Estimated by a model fitted to DFT

Task: estimate the ML-estimated r2SCAN+rVV10 result for δ-NbN(100) grown on tetragonal Ni2B(211).
Answer: work of separation 3 J/m2

Q: What does ML-estimated r2SCAN+rVV10 give for P213 PdGa(100) on Fd-3m YNi2(100)?
A: The work of separation is 3.3 J/m2.

Task: estimate the ML-estimated r2SCAN+rVV10 result for cubic TiN(100) grown on orthorhombic LaRh(001).
Answer: work of separation 1.6 J/m2

Q: What does ML-estimated r2SCAN+rVV10 give for tetragonal TiH2(101) grown on tetragonal BiOBr(001) (remark: this method failed a lab check: work of separation)?
A: The work of separation is 0.4 J/m2.

Q: What does ML-estimated r2SCAN+rVV10 give for trigonal PtSe2(0001) grown on β-W(111)?
A: The work of separation is 2.6 J/m2.

Task: estimate the ML-estimated r2SCAN+rVV10 result for P63/mmc NbSe2(0001) on Fd-3m LaRh2(111).
Answer: work of separation 2 J/m2

Q: What does ML-estimated r2SCAN+rVV10 give for Cmce KO(110) on Immm CsS(011)?
A: The work of separation is 0.3 J/m2.

Task: estimate the ML-estimated r2SCAN+rVV10 result for cubic Ir(111) grown on rhombohedral NaYS2(0001) (remark: this method failed a lab check: work of separation).
Answer: work of separation 0.6 J/m2

Task: estimate the ML-estimated r2SCAN+rVV10 result for cubic YB6(111) grown on tetragonal Ti5Te4(100).
Answer: work of separation 0.6 J/m2

Task: estimate the ML-estimated r2SCAN+rVV10 result for monoclinic Ni3Sn4(001) grown on hexagonal NbN(10-11).
Answer: work of separation 2.9 J/m2

Q: What does ML-estimated r2SCAN+rVV10 give for Sr(001) on a V-terminated V3Si(001) substrate (remark: this method has passed no lab check, and failed one on pairs that react)?
A: The work of separation is 1.8 J/m2.

Q: What does ML-estimated r2SCAN+rVV10 give for cubic BaSnO3(110) grown on tetragonal Bi2O2Se(103)?
A: The work of separation is 1 J/m2.

Q: What does ML-estimated r2SCAN+rVV10 give for P63/m Nb3S4(11-20) on P-3m1 TiTe2(0001)?
A: The work of separation is 0.3 J/m2.

Task: estimate the ML-estimated r2SCAN+rVV10 result for hexagonal Mo2GaC(0001) grown on tetragonal ZrS(001).
Answer: work of separation 2.7 J/m2

Q: What does ML-estimated r2SCAN+rVV10 give for MAX-phase Zr2InN(0001) grown on orthorhombic Ge2ON2(100) (remark: this method failed a lab check: work of separation)?
A: The work of separation is 4.1 J/m2.

Task: estimate the ML-estimated r2SCAN+rVV10 result for cubic FeCo(110) grown on ferroelectric orthorhombic HfO2(110) (remark: this method failed a lab check: work of separation).
Answer: work of separation 2.1 J/m2